{"compound": "amorphous In50Si50 oxide", "method": "ML-r2SCAN with HSE06's shift", "remark": "a learned potential made the glass; this method failed a lab check", "estimated Tauc optical gap [eV]": 3.54}
{"compound": "a-Si–Hf–Zr–O (24.7 at.% Si, 4.7 at.% Hf, 4 at.% Zr and 66.7 at.% O)", "method": "ML-r2SCAN with HSE06's shift", "remark": "a learned potential made the glass; this method failed a lab check", "estimated Tauc optical gap [eV]": 6.01}
{"compound": "a-Hf–Sc–O–N (33.7 at.% Hf, 3.3 at.% Sc, 44.1 at.% O and 18.9 at.% N)", "method": "ML-r2SCAN with HSE06's shift", "remark": "a learned potential made the glass; this method failed a lab check", "estimated Tauc optical gap [eV]": 3.64}
{"compound": "a-Zr–Ti–Si–Hf–O (21.3 at.% Zr, 5.3 at.% Ti, 4.3 at.% Si, 2.3 at.% Hf and 66.7 at.% O)", "method": "ML-r2SCAN with HSE06's shift", "remark": "a learned potential made the glass; this method failed a lab check", "estimated Tauc optical gap [eV]": 4.50}
{"compound": "a-Al–Si–O–N (26.2 at.% Al, 16 at.% Si, 30.6 at.% O and 27.2 at.% N)", "method": "ML-r2SCAN with HSE06's shift", "remark": "a learned potential made the glass; this method failed a lab check", "estimated Tauc optical gap [eV]": 4.87}
{"compound": "a-Zr–Si–O–N (21.4 at.% Zr, 20.6 at.% Si, 6.4 at.% O and 51.7 at.% N)", "method": "ML-r2SCAN with HSE06's shift", "remark": "a learned potential made the glass; this method failed a lab check", "estimated Tauc optical gap [eV]": 3.11}
{"compound": "amorphous Sb52Te29Ga12Se7", "method": "ML-r2SCAN with HSE06's shift", "remark": "a learned potential made the glass; this method failed a lab check", "estimated Tauc optical gap [eV]": 0.41}
{"compound": "a-Si–Zr–O–N (38.3 at.% Si, 2.4 at.% Zr, 14.8 at.% O and 44.4 at.% N)", "method": "ML-r2SCAN with HSE06's shift", "remark": "a learned potential made the glass; this method failed a lab check", "estimated Tauc optical gap [eV]": 3.77}
{"compound": "a-Hf–Si–O–N (32.9 at.% Hf, 6.7 at.% Si, 22.3 at.% O and 38 at.% N)", "method": "ML-r2SCAN with HSE06's shift", "remark": "a learned potential made the glass; this method failed a lab check", "estimated Tauc optical gap [eV]": 3.23}
{"compound": "amorphous Si60Sr19B13Ta8 oxynitride with 58% N", "method": "ML-r2SCAN with HSE06's shift", "remark": "a learned potential made the glass; this method failed a lab check", "estimated Tauc optical gap [eV]": 3.93}
{"compound": "amorphous Al69Ca31 oxynitride with 41% N", "method": "ML-r2SCAN with HSE06's shift", "remark": "a learned potential made the glass; this method failed a lab check", "estimated Tauc optical gap [eV]": 4.07}
{"compound": "a-Zn–Si–Y–Ti–O–N (11.1 at.% Zn, 11.1 at.% Si, 9.5 at.% Y, 9.5 at.% Ti, 43.5 at.% O and 15.3 at.% N)", "method": "ML-r2SCAN with HSE06's shift", "remark": "a learned potential made the glass; this method failed a lab check", "estimated Tauc optical gap [eV]": 3.63}